* gallium phosphide (100) on top of bcc tungsten(110): ML-r2SCAN+rVV10 (remark: this method failed a lab check) separation work 3.6 J/m2
* interface of Ga$_{0.5625}$In$_{0.4375}$P with Al$_{0.75}$Ga$_{0.25}$As$_{0.9375}$Sb$_{0.0625}$, pseudomorphic on GaAs(001): ML-HSE06 + spin-orbit coupling (remark: this method failed a lab check) ΔE$_{c}$ (Al$_{0.75}$Ga$_{0.25}$As$_{0.9375}$Sb$_{0.0625}$ relative to In$_{0.4375}$Ga$_{0.5625}$P) 0.0 eV
* a-Hf$_{24.8}$Si$_{5.4}$Lu$_{3.7}$O$_{66}$: ML-r2SCAN+rVV10 (remark: a learned potential made the glass) ΔE$_{f}$ -3.6 eV/atom
* Sm2Ni2Se (space group Cmmm), (010) surface: ML-RPBE adsorption energy of atomic carbon at the GGA-RPBE level 2.9 eV
* amorphous antimony-tellurium-selenium (4 at.% Sb, 56 at.% Te and 40 at.% Se): ML-r2SCAN+rVV10 (remark: a learned potential made the glass) modulus of elasticity 17 GPa
* Sc4Hf3O12 (space group P1), (-111) surface, from the bulk band edges: ML-DFT-r2SCAN ionization energy 6.9 eV
* AsNF$_{2}$ (space group Cmc2$_{1}$, no. 36): ML-DFT-HSE06 ε$_{inf}$ 2.3
* BaY2SnSe6 (space group P-1), Se vacancy: ML-DD-RSH-CAM (remark: further charges may be stable) ε(0/+) − E$_{v}$ 1.2 eV